Surrogate-model predictions

We ran ML-r2SCAN on mobile interstitial Cr in the +2 charge state in bulk hexagonal BN and found that its migration barrier is 0.46 eV.